According to ML-r²SCAN, Zr4Ti6S5N5 (space group R3m) has an imaginary part of the interband dielectric function at 5 eV of 7.21.

According to ML-r2SCAN+SOC, AgPS2 (space group P2/c) has a SOC-corrected r2SCAN band gap of 1.58 eV.

According to ML-r2SCAN shifted to the HSE06 gap, Ag8Al8TeS15 (space group Pbcn) has a double refraction for 589 nm light of 0.049.

At the ML-r²SCAN level, Cu2N3 (space group Ia-3) shows an isochoric specific heat capacity (298 K) of 0.593 J/(g K).

At the ML-r²SCAN level, Al10Ni9Mo5Pd6 (space group P6/mmm) shows an absorption cross section per particle volume (C_abs/V) for a small sphere immersed in water, 700 to 1350 nm of 4.37 μm²/μm³.

At the ML-r²SCAN level, Sr2CaTi (space group Cmcm) shows an RMS Fermi velocity of 2.13 ×10⁵ m/s.

At the ML-r2SCAN+rVV10 level, Ti(TeO3)2 (space group P2_1) shows a total magnetic moment per atom of 0.000 Bohr magnetons per atom.

According to ML-r2SCAN+U+rVV10, MnGa2I2F6 (space group C2/m) has an energy separation to the next conduction band of the same spin of 1.00 eV.

According to ML-r2SCAN+rVV10 shifted to the HSE06 gap, BaGeSe2 (space group Pm) has a photovoltaic efficiency limit of a 0.5 μm film from direct optical transitions of 30.8 %.

According to ML-r2SCAN+rVV10, SrSn2AlN (space group P4/mmm) has an optical reflectivity R at 550 nm of 56.6 %.

At the ML-r2SCAN+U level, La2AlSbO6 (space group R3) shows an isochoric specific heat capacity (298 K) of 0.387 J/(g K).

According to ML-r²SCAN, Zn3GaSn2 (space group Cmmm) has a ρ0 × λ of 7.9 ×10⁻¹⁶ Ω m².

According to ML-r²SCAN, Zr3Al3Pt2Au (space group Cmme) has an atomization energy per atom of 5.71 eV/atom.

At the ML-r²SCAN level, Sr3La3GaIr2 (space group I4mm) shows a maximum Drude plasma frequency of 2.31 eV.

According to ML-r²SCAN, neutral v_Bi in Au3Sn2Bi (space group P2_1/m) (Bi-rich limit) has an unrelaxed E_form of 1.10 eV.

At the ML-r2SCAN+rVV10 with HSE06 band edges level, a ZnTe(110) (F-43m)/Cu3TaSe4(110) (P-43m) heterostructure, fit 3 shows an Ec(ZnTe) - Ec(Cu3TaSe4) of -0.18 eV.

At the ML-r2SCAN+rVV10 level, Ca3Zr3In2Sb6P3 (space group P4/nmm) shows a density of states at the Fermi energy of 0.225 per eV per atom.

At the ML-r²SCAN level, TiPdZnPt (space group F-43m) shows a colour parameter L* of 72.4.

At the ML-r²SCAN level, RbSbO(OH)4 (space group P-1) shows an elastic constant C13 of 21 GPa.

According to ML-r2SCAN+rVV10 shifted to the HSE06 gap, C17H18N2S2 (space group P-1) has a double refraction for 589 nm light of 0.45.

At the ML-r2SCAN+U level, MnV2Te2O10 (space group P-1) shows a magnon bandwidth W of 3.4 meV.

According to ML-r²SCAN, ScBi2TeAs3O12 (space group P42nm) has a vib. free energy (200 K) of 49.8 meV per atom.

According to ML-r2SCAN with HSE06 band edges, Be on Mg's site in MgBeSe2 (space group I-42d) (in the growth that favours it most) (remark: further charges may be stable) has a defect formation energy at the valence band maximum (q = 0) of 0.16 eV.

According to ML-HSE06, SrBeP2O7 (space group P-1) has a predicted smallest valence-to-conduction band separation at the same k-point of 7.79 eV.